Approximate values: calculated results with some random noise added.

The highest transition state energy for dopant hopping for vacancy-assisted diffusion of substitutional Ge on Ga sites in wurtzite GaN (P6_3mc, no. 186, q = -2), according to approximate HSE06, is 2.47 eV.
In the case of vacancy-assisted diffusion of substitutional La on Al sites in corundum Al2O3 (R-3c, no. 167, q = -3) (remark: The lowest form has the vacancy as far from the guest as the definition allows, so they may repel, and be kept together only by the definition), the highest transition state energy for dopant hopping from approximate r2SCAN is about 2.82 eV.
If approximate r2SCAN is used for vacancy-assisted diffusion of substitutional Co on Cu sites in fcc Cu (Fm-3m, no. 225), the resulting highest transition state energy for dopant hopping is about 0.8 eV.
Entry for Cu migration by the vacancy mechanism in ZnTe (F-43m, zinc-blende, on Zn's site, paired with a vacancy of Zn, charge -3) (remark: The guest and the vacancy have formal charges of one sign, so they may repel, and be kept together only by the definition): approximate r2SCAN highest transition state energy for dopant hopping = 1.0 eV.
With the approximate r2SCAN functional, the highest transition state energy for dopant hopping for vacancy-assisted diffusion of substitutional Nb on Co sites in hcp Co (P6_3/mmc, no. 194) works out to 0.38 eV.
[approximate r2SCAN] The highest transition state energy for dopant hopping for vacancy-assisted diffusion of substitutional Be on Ga sites in zincblende GaP (F-43m, no. 216, q = -4) (remark: The guest and the vacancy have formal charges of one sign, so they may repel, and be kept together only by the definition) is 2.1 eV.
Within approximate r2SCAN, the highest transition state energy for dopant hopping for vacancy-assisted diffusion of substitutional P on Si sites in 4H-SiC (P6_3mc, no. 186, q = +1) (remark: The program warned of excitonic_instability at the lowest form or on the highest hop, so an electronic state may not be the lowest; At the highest saddle the closed shell isn't the lowest electronic state; If the spin changes on the way, to 2 unpaired electrons, the barrier in r2SCAN could be as low as 5.53 eV; If the spin changes on the way, to 2 unpaired electrons, the barrier in HSE06 could be as low as 6.24 eV) comes to about 6.22 eV.
The highest transition state energy for dopant hopping that approximate r2SCAN assigns to vacancy-assisted diffusion of substitutional C on O sites in monoclinic ZrO2 (P2_1/c, no. 14, q = 0) is 2.90 eV.
The approximate HSE06 number for the highest transition state energy for dopant hopping of vacancy-assisted diffusion of substitutional Cd on Zn sites in wurtzite ZnO (P6_3mc, no. 186, q = -2) is 0.80 eV.
Our approximate r2SCAN estimate of the highest transition state energy for dopant hopping for vacancy-assisted diffusion of substitutional Au on Pt sites in fcc Pt (Fm-3m, no. 225) is 1.00 eV.
